1. ordered ReBr0.5Cl3.5 (C2, monoclinic): ML-r²SCAN r2SCAN gap without the coupling 1.33 eV
2. PdAl4Ge (I41/amd, tetragonal): ML-r²SCAN (remark: probably metallic, and in good metals electrons carry most of the heat) minimum lattice thermal conductivity 0.98 W/(m K)
3. Zr5Ti12Mn10Mo3 (C222, orthorhombic): ML-r²SCAN resistivity times mean free path along best axis 16.2 ×10⁻¹⁶ Ω m²
4. CuGeTeS (I212121): ML-r²SCAN zero point energy 29.1 meV/atom
5. BaMg6Ga3IrAu2 (Cmmm, orthorhombic): ML-r²SCAN daylight through a 10 nm film 27.7 %
6. Ir(111)/ZrSi(210) interface: ML-r²SCAN+rVV10 (remark: this method failed a lab check) contact angle 58 degrees
7. Fm-3m Co(100) on F-43m BAs(110), fit 3: ML-r²SCAN+rVV10 with HSE06 band edges (remark: this method failed a lab check) hole barrier 0.46 eV
8. Rb2MnP2S6 (P21/c), (001) surface, from the bulk band edges: ML-r²SCAN+rVV10 electron affinity 2.84 eV
9. Ta(110)/TiC(110) interface: ML-r²SCAN+rVV10 spacing 1.47 Å
10. La9Mn4Cr2As4Se18 (C2): ML-r²SCAN vibrational free energy (200 K) -5.6 meV/atom
11. BaZrV2O8 (P-3m1, trigonal): ML-r²SCAN with spin–orbit coupling valence spin splitting 0.00 meV
12. SrUO2(TeO3)2 (C2/m): ML-r²SCAN hole polaron mass 7.5 m_e